ML-r2SCAN with HSE06's shift predicts that non-crystalline Si–Y–Zn–O (28.6 at.% Si, 3.1 at.% Y, 3.1 at.% Zn and 65.1 at.% O) (remark: a learned potential made the glass; this method failed a lab check) has an estimated Tauc optical gap of 6.3 eV. ML-r2SCAN with HSE06's shift gives non-crystalline Ti–Hf–Nb–O (21.2 at.% Ti, 6.8 at.% Hf, 4.6 at.% Nb and 67.4 at.% O) (remark: a learned potential made the glass; this method failed a lab check) an estimated Tauc optical gap of 4.1 eV. ML-r2SCAN with HSE06's shift gives non-crystalline Si–Ti–Sr–O (24 at.% Si, 6.6 at.% Ti, 4.2 at.% Sr and 65.3 at.% O) (remark: a learned potential made the glass; this method failed a lab check) an estimated Tauc optical gap of 4.7 eV. ML-r2SCAN with HSE06's shift predicts that amorphous Si54Hf28Zr18 oxide (remark: a learned potential made the glass; this method failed a lab check) has an estimated Tauc optical gap of 5.8 eV. ML-r2SCAN with HSE06's shift gives non-crystalline AsSbSe (atomic ratio As:Sb:Se = 18:17:65) (remark: a learned potential made the glass; this method failed a lab check) an estimated Tauc optical gap of 1.4 eV. ML-r2SCAN with HSE06's shift predicts that non-crystalline GeSiP (atomic ratio Ge:Si:P = 45:21:34) (remark: a learned potential made the glass; this method failed a lab check) has an estimated Tauc optical gap of 0.9 eV. ML-r2SCAN with HSE06's shift gives amorphous Ba55Sn16Ge15Ni14 oxide (remark: a learned potential made the glass; this method failed a lab check) an estimated Tauc optical gap of 3.8 eV. ML-r2SCAN with HSE06's shift gives non-crystalline LaGeSe (atomic ratio La:Ge:Se = 16:36:48) (remark: a learned potential made the glass; this method failed a lab check) an estimated Tauc optical gap of 1.2 eV. ML-r2SCAN with HSE06's shift predicts that non-crystalline LaSbSe (atomic ratio La:Sb:Se = 18:53:29) (remark: a learned potential made the glass; this method failed a lab check) has an estimated Tauc optical gap of 0.8 eV. ML-r2SCAN with HSE06's shift predicts that amorphous Hf79Sr21 oxynitride with 50% N (remark: a learned potential made the glass; this method failed a lab check) has an estimated Tauc optical gap of 3.2 eV. ML-r2SCAN with HSE06's shift gives non-crystalline Si–Al–Zr–O (22 at.% Si, 9.8 at.% Al, 3.1 at.% Zr and 65 at.% O) (remark: a learned potential made the glass; this method failed a lab check) an estimated Tauc optical gap of 5.9 eV. ML-r2SCAN with HSE06's shift gives non-crystalline GeTeSe (atomic ratio Ge:Te:Se = 58:24:18) (remark: a learned potential made the glass; this method failed a lab check) an estimated Tauc optical gap of 0.4 eV. ML-r2SCAN with HSE06's shift gives non-crystalline Ti–B–O (23 at.% Ti, 12.4 at.% B and 64.6 at.% O) (remark: a learned potential made the glass; this method failed a lab check) an estimated Tauc optical gap of 4.1 eV. ML-r2SCAN with HSE06's shift predicts that non-crystalline Hf–Ti–Lu–O (18.3 at.% Hf, 12.5 at.% Ti, 3 at.% Lu and 66.2 at.% O) (remark: a learned potential made the glass; this method failed a lab check) has an estimated Tauc optical gap of 4.3 eV. ML-r2SCAN with HSE06's shift gives non-crystalline Mg–Ge–Nb–O (38.4 at.% Mg, 4.6 at.% Ge, 2.7 at.% Nb and 54.3 at.% O) (remark: a learned potential made the glass; this method failed a lab check) an estimated Tauc optical gap of 4.4 eV. ML-r2SCAN with HSE06's shift gives non-crystalline Ti–Ta–O (24.4 at.% Ti, 7.7 at.% Ta and 67.9 at.% O) (remark: a learned potential made the glass; this method failed a lab check) an estimated Tauc optical gap of 4.1 eV. ML-r2SCAN with HSE06's shift gives non-crystalline Al–P–Hf–O (26.6 at.% Al, 5.2 at.% P, 5.2 at.% Hf and 63.1 at.% O) (remark: a learned potential made the glass; this method failed a lab check) an estimated Tauc optical gap of 6.2 eV. ML-r2SCAN with HSE06's shift predicts that non-crystalline GeSbTeSe (atomic ratio Ge:Sb:Te:Se = 10:9:15:66) (remark: a learned potential made the glass; this method failed a lab check) has an estimated Tauc optical gap of 1.2 eV. ML-r2SCAN with HSE06's shift gives non-crystalline TiSeS (atomic ratio Ti:Se:S = 29:6:65) (remark: a learned potential made the glass; this method failed a lab check) an estimated Tauc optical gap of 1.9 eV. ML-r2SCAN with HSE06's shift gives non-crystalline Bi–La–O (34.8 at.% Bi, 5.2 at.% La and 60 at.% O) (remark: a learned potential made the glass; this method failed a lab check) an estimated Tauc optical gap of 3.0 eV. ML-r2SCAN with HSE06's shift predicts that amorphous Si57Hf23B12Cu8 oxide (remark: a learned potential made the glass; this method failed a lab check) has an estimated Tauc optical gap of 5.6 eV. ML-r2SCAN with HSE06's shift gives non-crystalline Ta–Ti–O (24.3 at.% Ta, 5 at.% Ti and 70.7 at.% O) (remark: a learned potential made the glass; this method failed a lab check) an estimated Tauc optical gap of 4.5 eV. ML-r2SCAN with HSE06's shift predicts that non-crystalline SnAsTe (atomic ratio Sn:As:Te = 56:19:25) (remark: a learned potential made the glass; this method failed a lab check) has an estimated Tauc optical gap of 0.3 eV. ML-r2SCAN with HSE06's shift predicts that non-crystalline Mg–Al–Ta–O (20.9 at.% Mg, 15.1 at.% Al, 5.9 at.% Ta and 58.2 at.% O) (remark: a learned potential made the glass; this method failed a lab check) has an estimated Tauc optical gap of 5.2 eV.